Estimates, from a fitted model

# ML-estimated bandgap [electron volts]; ML-estimated atomic volume [Å³]; ML-estimated static relative permittivity; ML-estimated bulk modulus [GPa]; ML-estimated heat of formation [eV/at.]
Li₂Si₀.₀₈Ge₀.₉₂TeO₆: 4.7 10.40 10.8 90 -1.88
FeZnDy₄S₈: 1.5 21.2 14.6 73 -1.89
Sr₄HfIr₃O₁₂ (space group P-1): 0.46 12.93 20.7 160 -2.33
AsSc₀.₁P₀.₉Ru: 0.66 15.57 28.1 160 -0.55
Fe₂S₃: 0.8 15.86 16.9 62 -0.54
AgBS₂ (space group Fm-3m): 3.0 17.85 8.2 47 -0.35
Li2Nd2Zr3O10: 5.1 12.75 27.4 130 -3.53
Zn₀.₃₆Co₀.₆₄S: 1.1 16.88 13.9 76 -0.63
La8P2S15: 2.6 24.2 16.3 63 -2.06
In(BiS2)2: 1.2 24.6 52 44 -0.45
Gd₀.₁₅Ge₂Te₅Sb₁.₈₅ (space group P-3m1): 0.52 29.7 104 38 -0.23
Sn₂SbS₁.₉Se₀.₁I₃: 1.6 32.9 36.1 20 -0.40
Co₅P₆H₂₂N₂O₂₂: 3.9 9.48 5.8 35 -1.34
Ir₀.₂₅Ru₀.₇₅O₂: 0.48 10.52 15.2 280 -1.02
NaSb₃Ba₂S₁₀: 2.2 26.2 16.1 27 -0.90
Te₀.₀₅O₀.₉₅: 2.9 14.74 4.84 9 0.05
Na₄Ba₀.₀₃Mg₀.₉₇Ge₂Se₆: 2.5 24.5 10.9 31 -1.05
Bi4W3Se6S6: 0.8 23.8 32.2 42 -0.41
Mn₀.₂Mg₀.₈O: 4.7 9.77 10.8 160 -2.88
SrCdGeO₄: 3.9 14.75 10.0 90 -2.26
HfS1.73Se0.27: 1.6 22.8 26.6 40 -1.73
Cu₂GeSe₂.₁₅S₀.₈₅: 1.1 20.7 14.1 70 -0.32
EuCdGeO4: 2.8 14.74 10.9 90 -2.31
Cs₂In₈Se₁₃: 2.0 30.8 10.9 22 -0.81
KBi(TeO₄)₂: 2.8 14.08 19.7 90 -1.32
K₆.₅Na₀.₅CaSc₂Al₁₅O₃₀: 6.2 13.55 8.3 80 -3.22
Gd2.85La0.15BWO9: 4.1 12.39 16.9 130 -3.25
La₁.₈Tb₀.₂O₂CN₂: 4.1 15.35 15.2 110 -2.32
Na₀.₉Rb₀.₁Br: 6.8 28.3 6.0 19 -1.88
RbErZnSe3: 2.5 28.0 11.0 30 -1.60
MoS₀.₅Se₁.₅: 1.7 19.47 13.5 50 -0.83
Tl₂In₀.₅Pr₀.₅GaTe₄: 0.8 31.9 26.3 23 -0.59